Ag2MgSnTe4 (Pmn21) by ML-r2SCAN+rVV10 and r2SCAN → highest electromechanical coupling k² in the thickness-shear mode 0.7 %
lithium gallium sulfide (I-42d, No. 122) by ML-r2SCAN+rVV10 and r2SCAN → highest electromechanical coupling k² in the thickness-shear mode 1.5 %
TaAl3Ra3Si2O14 (P321, No. 150) by ML-r2SCAN → highest electromechanical coupling k² in the thickness-shear mode 4.6 %
In12H22SrO14 (C2, No. 5) by ML-r2SCAN+rVV10 and r2SCAN → highest electromechanical coupling k² in the thickness-shear mode 1.6 %
Fe2Ga2TeS3 (C2, No. 5) by ML-r2SCAN → highest electromechanical coupling k² in the thickness-shear mode 0.5 %
Be4MgTeSe4 (Cc, No. 9) by ML-r2SCAN → highest electromechanical coupling k² in the thickness-shear mode 0.6 %
TiAlSbO6 (P42nm, No. 102) by ML-r2SCAN → highest electromechanical coupling k² in the thickness-shear mode 0.4 %
åkermanite (dicalcium magnesium disilicate) by ML-r2SCAN → highest electromechanical coupling k² in the thickness-shear mode 0.7 %
indium aluminum phosphide In3AlP4 (I-42m, No. 121) by ML-r2SCAN → highest electromechanical coupling k² in the thickness-shear mode 0.0 %
chalcopyrite BeGeAs2 by ML-r2SCAN → highest electromechanical coupling k² in the thickness-shear mode 0.3 %
barium strontium zinc phosphide BaSrZnP2 (Cmc21, No. 36) by ML-r2SCAN+rVV10 and r2SCAN → highest electromechanical coupling k² in the thickness-shear mode 22.5 %
TaNa2SbO6 (I-43m, No. 217) by ML-r2SCAN → highest electromechanical coupling k² in the thickness-shear mode 3.8 %
tin calcium aluminum oxide SnCaAl4O8 (F-43m, No. 216) by ML-r2SCAN+U and HSE06 → highest electromechanical coupling k² in the thickness-shear mode 15.4 %
strontium cobalt niobium oxide Sr3CoNb2O9 (C2, No. 5) by ML-r2SCAN+U and PBEsol+U → highest electromechanical coupling k² in the thickness-shear mode 1.4 %
AgLa3AsSe7 (P63, No. 173) by ML-r2SCAN+rVV10 and r2SCAN → highest electromechanical coupling k² in the thickness-shear mode 6.4 %
Ga2SeO6 (P21212, No. 18) by ML-r2SCAN+rVV10 and r2SCAN → highest electromechanical coupling k² in the thickness-shear mode 0.3 %